H9C7NO4 (space group P-1), (0 1 0) face
functional: ML-r2SCAN+rVV10
ionization potential: 5.79 eV

Sr3MnTe4 (space group I-43m)
functional: ML-r2SCAN
bulk modulus K: 34.3 GPa

K2Cu2TiTe4 (space group P42/mcm)
functional: ML-r2SCAN
estimated energy band gap: 1.07 eV

CaAu(SeO3)2 (space group C2/c)
functional: ML-r2SCAN
effective hole mass: 13.5 m0

a-Si30.1Zr4.1O60.5N5.3
functional: ML-r2SCAN with HSE06's shift
remark: a learned potential made the glass; this method failed a lab check
estimated optical band gap (Tauc): 5.33 eV

Al2GeO5 (space group Pnnm), (0 1 1) face, from the bulk band edges
functional: ML-r2SCAN
ionization potential: 8.15 eV

ordered Mg0.5Zn0.5Se (space group I-42d), Li dopant on a Zn site
functional: ML-r2SCAN with HSE06 band edges
remark: further charges may be stable
trap level E_t − E_v (0/-): 0.59 eV

P63/mcm Ti5Si3(10-10) on R-3m Y2C(0001)
functional: ML-r2SCAN+rVV10
remark: this method failed a lab check
ideal work of separation (W_sep): 2.80 J/m^2

Y3In3Bi2Te7 (space group P-3m1)
functional: ML-r2SCAN
bulk modulus K: 27.0 GPa

ordered ZnGe0.5Si0.5N2 (space group I-4), Ni dopant on a Zn site
functional: ML-HSE06
remark: further charges may be stable
trap level E_t − E_v (+/0): 0.78 eV

a-Zr-Al-O (cation ratio Zr:Al = 88:12)
functional: ML-r2SCAN with HSE06's shift
remark: a learned potential made the glass; this method failed a lab check
estimated optical band gap (Tauc): 5.13 eV

wolframite-type InNbO4(11-1) with a cubic LiBr(100) overlayer
functional: ML-r2SCAN+rVV10 with HSE06 band edges
valence band offset of the film with respect to the substrate: 1.23 eV

calcium orthostannate (space group Pbam), Mn dopant on a Ca site, in the growth that favours it most
functional: ML-r2SCAN with HSE06 band edges
remark: further charges may be stable
defect formation enthalpy with the Fermi energy at midgap: 0.13 eV

CaSr2AlO4F (space group I4/mcm), F vacancy
functional: ML-DD-RSH-CAM
remark: further charges may be stable
trap level E_t − E_v (+/0): 4.67 eV

Sr9S4O2F6 (space group R-3m)
functional: ML-r2SCAN+U+rVV10
rigidity modulus: 35.7 GPa

Ga3Ru on amorphous HfO2
functional: ML-r2SCAN
remark: a learned potential made the glass
work per unit area to separate the interface without relaxation: 0.92 J/m^2